{"formula": "crystalline IrC on amorphous SiO2", "xc": "ML-DFT-r2SCAN", "remark": "a learned potential made the glass; this method failed a lab check", "effective work function [eV]": 4.7}
{"formula": "IrW/HfO2 stack, with 7 interfacial O atoms per nm²", "xc": "ML-DFT-r2SCAN", "remark": "a learned potential made the glass; this method failed a lab check", "effective work function [eV]": 5.2}
{"formula": "crystalline Zr3TiN4 on amorphous HfO2", "xc": "ML-DFT-r2SCAN", "remark": "a learned potential made the glass; this method failed a lab check", "effective work function [eV]": 3.5}
{"formula": "crystalline YTaN2/ZrO2 stack", "xc": "ML-DFT-r2SCAN", "remark": "a learned potential made the glass; this method failed a lab check", "effective work function [eV]": 3.6}
{"formula": "crystalline Hf3Nb/Al2O3 stack, with 2 interfacial O atoms per nm²", "xc": "ML-DFT-r2SCAN", "remark": "a learned potential made the glass; this method failed a lab check", "effective work function [eV]": 3.7}
{"formula": "In3Al/HfO2 stack", "xc": "ML-DFT-r2SCAN", "remark": "a learned potential made the glass; this method failed a lab check", "effective work function [eV]": 3.7}
{"formula": "crystalline Nb3ZnN4/HfO2 stack", "xc": "ML-DFT-r2SCAN", "remark": "a learned potential made the glass; this method failed a lab check", "effective work function [eV]": 3.9}
{"formula": "Zr3Sn/Al2O3 stack", "xc": "ML-DFT-r2SCAN", "remark": "a learned potential made the glass; this method failed a lab check", "effective work function [eV]": 3.8}
{"formula": "V3Cu on amorphous HfO2", "xc": "ML-DFT-r2SCAN", "remark": "a learned potential made the glass; this method failed a lab check", "effective work function [eV]": 3.8}
{"formula": "Rh3Ni/HfO2 stack", "xc": "ML-DFT-r2SCAN", "remark": "a learned potential made the glass; this method failed a lab check", "effective work function [eV]": 4.6}
{"formula": "crystalline AgIr on amorphous HfO2 with 4.5 O/nm² between them", "xc": "ML-DFT-r2SCAN", "remark": "a learned potential made the glass; this method failed a lab check", "effective work function [eV]": 5.7}
{"formula": "Re3Ti/ZrO2 stack", "xc": "ML-DFT-r2SCAN", "remark": "a learned potential made the glass; this method failed a lab check", "effective work function [eV]": 4.0}
{"formula": "BaSb/Al2O3 stack, with 2 interfacial O atoms per nm²", "xc": "ML-DFT-r2SCAN", "remark": "a learned potential made the glass; this method failed a lab check", "effective work function [eV]": 3.7}
{"formula": "crystalline Hf3NbN4 on amorphous HfO2 with 4.5 O/nm² between them", "xc": "ML-DFT-r2SCAN", "remark": "a learned potential made the glass; this method failed a lab check", "effective work function [eV]": 4.2}
{"formula": "crystalline Sc3NbN4/ZrO2 stack", "xc": "ML-DFT-r2SCAN", "remark": "a learned potential made the glass; this method failed a lab check", "effective work function [eV]": 3.6}
{"formula": "Cr3Pd/HfO2 stack", "xc": "ML-DFT-r2SCAN", "remark": "a learned potential made the glass; this method failed a lab check", "effective work function [eV]": 4.1}
{"formula": "Ir3Au/SiO2 stack", "xc": "ML-DFT-r2SCAN", "remark": "a learned potential made the glass; this method failed a lab check", "effective work function [eV]": 4.8}
{"formula": "largely disordered HfY/Al2O3 stack", "xc": "ML-DFT-r2SCAN", "remark": "a learned potential made the glass; this method failed a lab check", "effective work function [eV]": 3.3}
{"formula": "crystalline TiPtC2 on amorphous ZrO2", "xc": "ML-DFT-r2SCAN", "remark": "a learned potential made the glass; this method failed a lab check", "effective work function [eV]": 4.4}
{"formula": "Pb3Re/HfSiO4 stack", "xc": "ML-DFT-r2SCAN", "remark": "a learned potential made the glass; this method failed a lab check", "effective work function [eV]": 4.2}
{"formula": "crystalline AlV/HfO2 stack, with 4.5 interfacial O atoms per nm²", "xc": "ML-DFT-r2SCAN", "remark": "a learned potential made the glass; this method failed a lab check", "effective work function [eV]": 3.9}
{"formula": "HfTl on amorphous Al2O3 with 2 O/nm² between them", "xc": "ML-DFT-r2SCAN", "remark": "a learned potential made the glass; this method failed a lab check", "effective work function [eV]": 3.9}
{"formula": "crystalline MoZrC2/SiO2 stack", "xc": "ML-DFT-r2SCAN", "remark": "a learned potential made the glass; this method failed a lab check", "effective work function [eV]": 3.9}
{"formula": "crystalline Ta3Zr/HfO2 stack", "xc": "ML-DFT-r2SCAN", "remark": "a learned potential made the glass; this method failed a lab check", "effective work function [eV]": 3.7}
{"formula": "Ir3In/Al2O3 stack", "xc": "ML-DFT-r2SCAN", "remark": "a learned potential made the glass; this method failed a lab check", "effective work function [eV]": 4.4}
{"formula": "crystalline Ir3AlN4/HfO2 stack, with 2 interfacial O atoms per nm²", "xc": "ML-DFT-r2SCAN", "remark": "a learned potential made the glass; this method failed a lab check", "effective work function [eV]": 4.8}
{"formula": "crystalline Ru3Pt/ZrO2 stack, with 4.5 interfacial O atoms per nm²", "xc": "ML-DFT-r2SCAN", "remark": "a learned potential made the glass; this method failed a lab check", "effective work function [eV]": 5.3}
{"formula": "crystalline RuTc/ZrO2 stack, with 4.5 interfacial O atoms per nm²", "xc": "ML-DFT-r2SCAN", "remark": "a learned potential made the glass; this method failed a lab check", "effective work function [eV]": 4.7}
{"formula": "ZrSi/ZrO2 stack", "xc": "ML-DFT-r2SCAN", "remark": "a learned potential made the glass; this method failed a lab check", "effective work function [eV]": 3.8}
{"formula": "crystalline TaAlC2/ZrO2 stack", "xc": "ML-DFT-r2SCAN", "remark": "a learned potential made the glass; this method failed a lab check", "effective work function [eV]": 4.4}
{"formula": "crystalline Zr3TaC4/HfO2 stack", "xc": "ML-DFT-r2SCAN", "remark": "a learned potential made the glass; this method failed a lab check", "effective work function [eV]": 4.1}
{"formula": "crystalline Sb3Hf/HfO2 stack, with 4.5 interfacial O atoms per nm²", "xc": "ML-DFT-r2SCAN", "remark": "a learned potential made the glass; this method failed a lab check", "effective work function [eV]": 4.3}